compound  theory  remark  predicted optical band gap (Tauc) [eV]
amorphous La34Zr28Si24Hf14 oxide  ML-r2SCAN with HSE06's shift  a learned potential made the glass; this method failed a lab check  5.54
amorphous Mo80Ca20 oxide  ML-r2SCAN with HSE06's shift  a learned potential made the glass; this method failed a lab check  4.12
amorphous Nb68C12W11Si9 oxide  ML-r2SCAN with HSE06's shift  a learned potential made the glass; this method failed a lab check  4.13
non-crystalline Sn0.78Al0.13Zr0.05Zn0.04Ox  ML-r2SCAN with HSE06's shift  a learned potential made the glass; this method failed a lab check  2.57
amorphous W$_{0.66}$Ge$_{0.25}$Sr$_{0.09}$O$_{x}$  ML-r2SCAN with HSE06's shift  a learned potential made the glass; this method failed a lab check  4.24
amorphous Zr82Zn10Al8 oxynitride with 6% N  ML-r2SCAN with HSE06's shift  a learned potential made the glass; this method failed a lab check  4.30
non-crystalline Se0.45Zn0.31As0.24  ML-r2SCAN with HSE06's shift  a learned potential made the glass; this method failed a lab check  1.67
non-crystalline P0.38As0.33Ga0.29  ML-r2SCAN with HSE06's shift  a learned potential made the glass; this method failed a lab check  1.69
non-crystalline Zr0.78Hf0.12Y0.06Ta0.04Ox  ML-r2SCAN with HSE06's shift  a learned potential made the glass; this method failed a lab check  5.05
non-crystalline Si0.45B0.31Sr0.15Zr0.09O1.7  ML-r2SCAN with HSE06's shift  a learned potential made the glass; this method failed a lab check  6.08
amorphous Si64B17Fe11Ti8 oxide  ML-r2SCAN with HSE06's shift  a learned potential made the glass; this method failed a lab check  4.97
non-crystalline W0.77Al0.12Zr0.11Ox  ML-r2SCAN with HSE06's shift  a learned potential made the glass; this method failed a lab check  4.12